Learned estimates of DFT results for known or invented materials (not first-principles results)

With ML-r2SCAN meta-GGA, we obtain for amorphous Sn40Zn39Fe21 oxide (remark: a learned potential made the glass) a zero-frequency dielectric constant of 14.7. With ML-r2SCAN meta-GGA, we obtain for ClCr₃S₃Se [R3m, No. 160] a static εr of 10.9. With ML-r2SCAN meta-GGA, we obtain for amorphous La50As43Al7 oxide (remark: a learned potential made the glass) an estimated electronic gap counting tail states of 3.94 eV. With ML-r²SCAN with HSE06 band edges, we obtain for C on Sb's site in Sr3Ga3Ge2SbO14 [P321] (remark: further charges may be stable) a (+/0) level relative to the valence band maximum of 1.48 eV. Calculations on CrCu₄P₄Se₈Ti₃ [P3m1, No. 156] with ML-r2SCAN meta-GGA yield a B0 of 71 GPa. With ML-r²SCAN+rVV10, we obtain for the (011̄1) surface of Cs₂S₃Te [P3̄, No. 147] an ionization potential (IP) of 4.72 eV. With ML-r²SCAN+U, we obtain for a neutral La vacancy in La2PtTiO6 [P21/c] (La-rich) a ΔEf of 9.22 eV. With ML-r2SCAN meta-GGA, we obtain for AsOWY [P4/nmm, No. 129] an estimated electronic band gap of 0.00 eV.